Source of all values: a machine-learned model estimating the named method's output, not calculations or measurements. Some random noise has been added.

The table lists the ML-HSE06 binding energy (energy released when two neutral defects form a neutral pair) for one Cu atom in an interstitial position immediately neighbouring a substitutional Ag atom in silicon as about 1.5 eV.
If ML-HSE06 is used for the 1NN complex of Al at a site normally held by Ge with one La atom in place of a host Ge atom in SiGe, ordered as zinc blende (the real alloy is random), the resulting association energy (energy released on pairing, with all species neutral) is 0.5 eV.
The table lists the ML-HSE06 binding energy (neutral pair relative to its separate neutral parts, positive if bound) for one Ag atom in place of a host Si atom immediately neighbouring the F-on-Ge substitution in SiGe, ordered as zinc blende (the real alloy is random) as about 2.72 eV.
The value we adopt for the ML-HSE06 binding energy (neutral pair relative to its separate neutral parts, positive if bound) of the Ge-on-Si substitution as a nearest neighbour of Cu on the Si sublattice in silicon is 0.16 eV.
This section concerns S at an interstitial site immediately neighbouring interstitial Nb in germanium (remark: all defects neutral), whose defect-pair binding energy in ML-HSE06 is 1.2 eV.
Note that the ML-HSE06 interstitial-to-cluster binding energy for the complex formed when B at an interstitial site joins the GeV cluster in silicon (remark: all defects neutral) is about 7.2 eV.
The neutral-state binding energy obtained with ML-HSE06 for Li occupying one Ge site immediately neighbouring the Cu-on-Ge substitution in SiGe, ordered as zinc blende (the real alloy is random) is 0.79 eV.
If you need the binding energy (neutral pair relative to its separate neutral parts, positive if bound) for Mg on the Si sublattice and the Cd-on-Si substitution side by side in silicon, ML-HSE06 gives 1.2 eV.
The value we adopt for the ML-HSE06 pair stabilization energy (energy saved by combining two neutral defects into a neutral complex) of one Nb atom in place of a host Ge atom immediately neighbouring Sn substituting for Ge in SiGe, ordered as zinc blende (the real alloy is random) is 0.4 eV.
The ML-HSE06 prediction for the binding energy (cost of moving the two defects far apart, all species neutral) of SiGe, ordered as zinc blende (the real alloy is random) containing H at a site normally held by Si and O at a site normally held by Si as nearest neighbours is 1.76 eV.
The ML-HSE06 number for the binding energy of a defect pair in silicon with the Cu_Si substitutional defect next to Al on a host lattice site (remark: all defects neutral) is 0.7 eV.
If you need the incremental binding energy (separate cluster and interstitial minus the combined complex, all neutral) for an interstitial Co atom held at a single SV defect in silicon, ML-HSE06 gives 3.46 eV.
As for Si containing the F interstitial attached to a dopant-vacancy complex of composition S3V, the capture energy (drop in energy on adding one neutral interstitial to the neutral cluster) with ML-HSE06 comes out at 3.32 eV.
Evaluating the pair binding energy (energy of the isolated neutral defects minus that of the neutral pair) for Pd occupying one Si site in the first coordination shell of Sn occupying one Si site in silicon with ML-HSE06 gives 0.52 eV.
